{"formula": "CaSrPF", "sg": "P4/nmm", "xc": "ML-HSE06 hybrid DFT", "predicted lowest direct bandgap [eV]": 2.09}
{"formula": "Ba₃Na₃Ga₂P₁₅", "sg": "Pnnm", "xc": "ML-HSE06 hybrid DFT", "predicted lowest direct bandgap [eV]": 2.06}
{"formula": "Ba4SnGe3O8", "sg": "Pna21", "xc": "ML-r2SCAN meta-GGA", "predicted lowest direct bandgap [eV]": 2.42}
{"formula": "HgC₃AsH₄Cl₂", "sg": "P-1", "xc": "ML-r2SCAN+rVV10", "predicted lowest direct bandgap [eV]": 3.07}
{"formula": "Li₂NaTlO₃", "sg": "P2₁/c", "xc": "ML-HSE06 hybrid DFT", "predicted lowest direct bandgap [eV]": 2.53}
{"formula": "FeOI", "sg": "Pmmn", "xc": "ML-r2SCAN+U", "predicted lowest direct bandgap [eV]": 0.96}
{"formula": "Ac₃NbO₆Cl₃", "sg": "P2₁/m", "xc": "ML-HSE06 hybrid DFT", "predicted lowest direct bandgap [eV]": 1.84}
{"formula": "SbAs₃Te₆", "sg": "R3m", "xc": "ML-HSE06 hybrid DFT", "predicted lowest direct bandgap [eV]": 0.54}
{"formula": "C₁₀H₈BrNO₃", "sg": "P2₁", "xc": "ML-r2SCAN meta-GGA", "predicted lowest direct bandgap [eV]": 2.90}
{"formula": "La3AlO6", "sg": "R-3", "xc": "ML-r2SCAN meta-GGA", "predicted lowest direct bandgap [eV]": 4.40}
{"formula": "Rb₂Al₃Zn₂In₂As₇", "sg": "P2₁", "xc": "ML-HSE06+D3", "predicted lowest direct bandgap [eV]": 1.53}
{"formula": "C₂H₁₃NO₁₂S₂Ru", "sg": "P-1", "xc": "ML-HSE06 hybrid DFT", "predicted lowest direct bandgap [eV]": 3.86}
{"formula": "TlPaBr6", "sg": "R-3", "xc": "ML-r2SCAN+rVV10", "predicted lowest direct bandgap [eV]": 2.07}
{"formula": "Sr3Ga2As4", "sg": "C2/c", "xc": "ML-HSE06 hybrid DFT", "predicted lowest direct bandgap [eV]": 1.41}
{"formula": "Ba2Sb2O2Se3", "sg": "C2/m", "xc": "ML-HSE06 hybrid DFT", "predicted lowest direct bandgap [eV]": 1.53}
{"formula": "HfSi8N12", "sg": "P21/m", "xc": "ML-r2SCANh", "predicted lowest direct bandgap [eV]": 3.92}